Q: What does ML-GW (G0W0 from r2SCAN) give for Cr3Si3Ge2O14 in #26?
A: The estimated energy band gap is 4.25 eV.

Task: estimate the ML-r2SCAN result for Mg8TiSn7N16 in #166.
Answer: B_0 185 GPa

Task: estimate the ML-r2SCAN result for an isolated Ti solute atom in Se in #225.
Answer: impurity solution energy relative to its pure element -3.35 eV

Task: estimate the ML-r2SCAN result for a crystalline Au3Cu/a-ZrO2 stack (remark: a learned potential made the glass; this method failed a lab check).
Answer: effective work function 4.76 eV

Q: What does ML-r2SCAN give for Ba4Cd2LaTlHf8O24 in #6?
A: The B_0 is 164 GPa.

Task: estimate the ML model of a dielectric-dependent hybrid + SOC result for BaTiO3/Y0.5Bi0.5ScO3, pseudomorphic on NdScO3(001) (remark: this method failed a lab check).
Answer: barrier height for electrons going from BaTiO3 to Y0.5Bi0.5ScO3 1.66 eV

Q: What does ML-r2SCAN give for the (2 0 -1) Ta3Cd2AsH2SeO16 surface in #15?
A: The γ_surf is 0.64 J m-2.

Task: estimate the ML-r2SCAN result for Na2AgInP2 in #72.
Answer: optical dielectric constant calculated with r2SCAN 9.5

Task: estimate the ML-r2SCAN result for SrInPt2Si2 in #164.
Answer: B_0 101 GPa

Q: What does ML-r2SCAN with HSE06 band edges give for O incorporated on the P sublattice (O_P) in RuAsP in #31 (in the growth environment that most promotes this defect) (remark: further charges may be stable)?
A: The energy of defect formation with the Fermi level at the gap centre is 2.41 eV.

Task: estimate the ML-r2SCAN result for Ag5O3 in P-1.
Answer: B_0 83 GPa

Q: What does ML-r2SCAN+rVV10 give for hexagonal Nb3Se4(10-10) on a cubic CdS(110) substrate (remark: this method failed a lab check)?
A: The work per unit area to separate the interface into two free surfaces is 0.94 J m-2.

Task: estimate the ML-r2SCAN+rVV10 result for the (1 0 0) Al6Cd3Se10S14 surface in #62.
Answer: γ_surf 0.32 J m-2

Q: What does ML-r2SCAN give for Ta3Ti3Mn3Co4Ir2Ru in #1?
A: The ΔH_f is -0.42 eV/atom.

Q: What does ML-r2SCAN give for Ti6Nb3Al12Zn2Ge4 in #189?
A: The G is 82 GPa.

Q: What does ML-HSE06 give for Al3In4Ge2P7 in #205?
A: The estimated energy band gap is 1.19 eV.

Q: What does ML-r2SCAN+rVV10 give for a-Ta–La–O–N (28.3 at.% Ta, 3.5 at.% La, 52.5 at.% O and 15.7 at.% N) (remark: a learned potential made the glass)?
A: The density (d) is 8.09 g/cc.

Task: estimate the ML-r2SCAN result for CsGaH4 in #14.
Answer: ε(0) 6.29

Task: estimate the ML-r2SCAN+rVV10 result for the (0 1 0) Li2K2SiTe4 surface in #42.
Answer: valence band maximum below the vacuum level 3.92 eV

Q: What does ML-r2SCAN give for Zr8C4O3 in #166 (remark: without LO-TO splitting)?
A: The highest-frequency Γ mode without LO–TO splitting is 604 cm-1.

Task: estimate the ML-r2SCAN result for the (0 0 1) AcBiOS2 surface in #129.
Answer: γ_surf 0.25 J m-2

Task: estimate the ML-r2SCAN result for La2Pd9Bi in #123.
Answer: ΔH_f -0.62 eV/atom

Task: estimate the ML-r2SCAN with HSE06's shift result for a-Si–Li–O–N (32.4 at.% Si, 6.6 at.% Li, 47 at.% O and 14 at.% N) (remark: a learned potential made the glass; this method failed a lab check).
Answer: estimated Tauc-plot optical bandgap 5.80 eV

Task: estimate the ML-r2SCAN result for Ra4Y4CoIO15 in #15 (remark: without LO-TO splitting).
Answer: highest-frequency Γ mode without LO–TO splitting 735 cm-1

Q: What does ML-r2SCAN give for K in Ti at 600 K?
A: The Gibbs free energy of grain boundary segregation is -0.52 eV.

Q: What does ML-r2SCAN and HSE06 give for Ca2IrF8 in #12?
A: The ε(0) is 5.84.

Q: What does ML-r2SCAN+rVV10 give for Ag3PuCl8 in C2/m?
A: The ΔH_f is -1.25 eV/atom.

Q: What does ML-HSE06 give for F incorporated on the Te sublattice (F_Te) in TeO2 in #92 (remark: further charges may be stable)?
A: The (0/+1) donor level above the valence band is 1.01 eV.

Task: estimate the ML-r2SCAN with HSE06 band edges result for CrSi on SiGe(001) (remark: this method failed a lab check).
Answer: n-type barrier height 0.73 eV

Task: estimate the ML-r2SCAN result for Ba2Mg12Pt7 in #12.
Answer: bare plasma frequency ω_pl 3.50 eV

Q: What does ML-r2SCAN+rVV10 give for a-GeTeSe (atomic ratio Ge:Te:Se = 29:25:46) (remark: a learned potential made the glass)?
A: The density (d) is 4.60 g/cc.

Q: What does ML-HSE06 give for Cs2ScGaGe2Mo2O12 in #156?
A: The clamped-ion dielectric permittivity ε(∞) is 3.35.